Task: estimate the ML-DFT (r2SCAN) result for K₃YV₂O₈ (#2).
Answer: elastic constant (C11) 83 GPa

Task: estimate the ML-DFT (r2SCAN) result for SiCrTeO₆ (#5).
Answer: hydrostatic bulk modulus 150 GPa

Task: estimate the ML-r2SCAN+rVV10 result for La₂CuSb₄ (#115).
Answer: elastic constant (C13) 46 GPa

Q: What does ML-DFT (r2SCAN) give for neutral V_Zn in SrCaZn₃Fe₃ (#193) (Zn-rich)?
A: The unrelaxed formation energy is 1.41 eV.

Task: estimate the ML-r2SCAN+rVV10 result for Bi₄Te₃Se₃ (#8) (at 300 K).
Answer: median speed (heat carriers) 1.34 km/s

Q: What does ML-r2SCAN+rVV10 give for inverse perovskite Sr₃GeO (#62) (at 300 K)?
A: The frequency below which heat is carried (50%) is 58.8 cm-1.

Task: estimate the ML-DFT (r2SCAN) result for Fe₃Ir₂Bi (#123).
Answer: net moment 0.193 μB/atom

Q: What does ML-DFT (r2SCAN) give for Sr₄Al₅Zn₉Ga₆Ag₆ (#12)?
A: The rms Fermi velocity is 6.91 ×10⁵ m/s.